Machine-learning estimates, not calculations

Crystal, Space group, Case, Functional, Remark, Result
MgO, Fm-3m, substitutional Ge on the Mg site paired with one Cr atom in an interstitial position at nearest-neighbour distance, surrogate HSE06, -, pair binding energy (Ge_Mg(0) + Cr_i(0) → Ge_Mg–Cr_i(0)) 1.2 eV
monoclinic ZrO2, -, Li_Zr-Zn_Zr pair, surrogate HSE06, -, binding energy when E_F lies at the conduction band's bottom -0.8 eV
wurtzite GaN, -, Ge on Ga's site next to interstitial Ga, surrogate HSE06, -, binding energy (positive if they attract) (Ge_Ga(+1) + Ga_i(+1) + 2 e⁻ → Ge_Ga–Ga_i(0)) 0.37 eV
zinc-blende CdTe, -, Co interstitial in charge state 0, ML-predicted r2SCAN, -, diffusion barrier 0.32 eV
C, -, "S in interstitial configuration, q = +2, diamond-cubic", surrogate r2SCAN, -, migration barrier 4 eV
β-Si3N4, -, Zr substituting for Si with the Sc-on-Si substitution as its nearest neighbour, ML-HSE06, -, charge-neutral pair binding energy 0.15 eV
bixbyite In2O3, -, +3 state of Ga_i, estimated r2SCAN, -, long-range migration barrier 1.01 eV
zinc-blende SiGe, -, "nearest-neighbour pair of the Fe_i defect and interstitial Ni, an ordered alloy", ML-estimated HSE06, shallow levels aren't counted, +1/0 thermodynamic level (from VBM) 0.5 eV
zinc-blende InP, F-43m, B_In substitution next to P at an In site, estimated HSE06, -, pair binding energy at total charge +1 0.12 eV
β-Ga2O3, -, complex of Fe at a site normally held by Ga and Mo substituting for Ga at nearest-neighbour separation, ML-HSE06, -, binding energy for Fe_Ga(0) + Mo_Ga(+3) → Fe_Ga–Mo_Ga(+3) -0.03 eV
HfO2, Pca21, Cu_Hf substitution next to substitutional Sc on the Hf sublattice, ML-HSE06, -, binding energy (positive if they attract) (Cu_Hf(+1) + Sc_Hf(0) → Cu_Hf–Sc_Hf(+1)) 0.88 eV
tetragonal SrTiO3, -, nearest-neighbor pair of N in place of one O atom and a B_Sr substitution, ML-predicted HSE06, -, binding energy at E_F = the host's own trapped hole's level 1.4 eV
AlN, -, "+2 state of interstitial Ag, wurtzite", surrogate r2SCAN, -, hopping barrier for long-range diffusion 1.04 eV
YF3, Pnma, "migration of interstitial iron, orthorhombic, charge +1", ML-estimated r2SCAN, -, energy barrier for diffusion (excluding formation) 0.92 eV
diamond cubic Si, -, extra Cr atom between lattice sites and one Se atom in place of a host Si atom on neighbouring sites, ML-HSE06, -, binding energy (positive if they attract) (Fermi level at mid-gap) 0.54 eV
hexagonal La2O3, -, substitutional Ca on the La sublattice next to a Ge_La substitution, ML-estimated HSE06, -, charge-neutral pair binding energy 3.7 eV
SiC, P63mc, "Ru_i(+1), 4H", estimated HSE06, -, migration barrier 2.09 eV
theta-Al2O3, C2/m, complex of a S_O substitution and a N_i interstitial, estimated HSE06, -, neutral-state association energy 0.19 eV
hcp Co, -, Ni_Co–V_Co complex, estimated r2SCAN, -, rate-limiting migration barrier 0.81 eV
hafnon (HfSiO4), -, complex of Sc in place of one Si atom and substitutional Si on the Hf sublattice, surrogate HSE06, shallow levels aren't counted, transition level below conduction band (+2/+1) 6.91 eV
zinc-blende GaAs, -, S_As substitution paired with a titanium atom occupying a gallium site, estimated HSE06, -, binding energy (Fermi level at the valence band's top) -0.37 eV
"Hf0.5Zr0.5O2 in hafnia's polar orthorhombic form, with Hf and Zr in alternate (001) planes", -, Cd_Zr-Co_i complex, ML-estimated HSE06, -, stabilization energy of the pair in Cd_Zr(0) + Co_i(+3) → Cd_Zr–Co_i(+3) 1.33 eV
hexagonal BN, -, F replacing a N atom paired with Se on the N site, ML-estimated HSE06, -, binding energy (positive if they attract) (F_N(+2) + Se_N(+1) → F_N–Se_N(+3)) -1.53 eV
zinc-blende BAs, -, nearest-neighbour pair of the Ba-on-B substitution and one Hf atom in place of a host B atom, ML-predicted HSE06, -, energy gain upon Ba_B(+1) + Hf_B(+1) → Ba_B–Hf_B(+2) 0.1 eV